Note: every value here is a machine-learned estimate of the named method's result; none was calculated or measured. Some random noise has been added.

ML-r2SCAN+rVV10 predicts the relaxed work of separation for a layer of Cu(001) on a substrate of TaSi2(0001) (C40 structure) with Al at 0.30 monolayer coverage sandwiched between them (remark: this method has passed no lab check, and failed one on pairs that react) to be 3.8 J/m².
Checked the ML-r2SCAN dopant segregation energy (positive if the dopant prefers the semiconductor interior to every interface site) for an extra Na atom between lattice sites at an interface site in the Rh2Sb/Si(110) stack (remark: an idealized interface) and got -1.39 eV.
For the work of separation (relaxed separated slabs minus the joined interface, per unit area, with the impurity on its preferred side) of Na(110) on TaB(111) (CrB structure) with 13.1 atoms of F per square nanometre where the two meet (remark: not checked against measurements), ML-r2SCAN yields 0.1 J/m².
Method: ML-HSE06; property: defect-defect binding energy; structure: the Sb_Al substitutional defect with C at an interstitial site as its nearest neighbour in θ-Al2O3 (remark: all defects neutral); value: 3.39 eV.
The table lists the ML-HSE06 defect binding energy (pair and separate parts all uncharged, positive means bound) for the Na_i defect adjacent to the Ti interstitial in ZrO2 as 0.5 eV.
In the case of one Ga atom in place of a host Si atom at the plane of contact between AuAl2 and Si(001) (remark: an idealized interface), the interfacial segregation energy from ML-r2SCAN is about -0.8 eV.
Property: vacancy-dopant cluster binding energy (amount by which the neutral cluster lies below all its isolated neutral parts); system: a vacancy with two C and two Be on neighbouring lattice sites in silicon; ML-HSE06 value: about 4.03 eV.
Note that the ML-HSE06 defect-pair binding energy for the 1NN complex of Se substituting for Ge with interstitial B in germanium (remark: all defects neutral) is about 2.3 eV.
The ML-r2SCAN value of the interface segregation energy (referenced to the dopant inside the semiconductor, negative if the best interface site attracts it) for interstitial Na at the junction of In and Ge(111) (remark: an idealized interface) is about -1.38 eV.
This section concerns Ni(111) on ZrO2(001) (tetragonal zirconia structure) with Al at a dose of 1.3e15 cm^-2 between them (remark: this method failed a lab check: a work of adhesion's change between two substrates), whose impurity-modified work of separation in ML-r2SCAN+rVV10 is about 1.61 J/m².
Method: ML-r2SCAN; property: segregation energy (energy change on moving the dopant from inside the semiconductor to its most stable interface site); structure: a substitutional C atom located at the Si(111)/La boundary (remark: an idealized interface); value: about -0.79 eV.
System: one O atom in an interstitial position where Hf3Si2 meets Si(001) (remark: an idealized interface); functional: ML-r2SCAN; segregation energy per dopant atom: about -2.02 eV.
The value we adopt for the ML-HSE06 interstitial trapping energy (energy before capture minus energy after, neutral charge states throughout) of the Zn3V complex in Ge with interstitial O attached is 2.7 eV.
ML-HSE06 | substitutional Cl on the O site adjacent to the Si-on-Sn substitution in litharge-type SnO | binding energy (cost of moving the two defects far apart, all species neutral) | 0.6 eV
This section concerns Cr(110) on HfO2(111) (baddeleyite structure) with 10.3 atoms of N per square nanometre trapped beneath the film (remark: not checked against measurements), whose interfacial work of separation (both surfaces relaxed, impurity retained by the one that binds it more strongly) in ML-r2SCAN is about 1.0 J/m2.
For Pb(111)/Zr-ended Zr2SnC(0001) (211 MAX structure) with H impurities at 1.2e15 cm⁻² between film and substrate (remark: not checked against measurements), the work of separation after relaxation expected from ML-r2SCAN is about 0.3 J/m2.
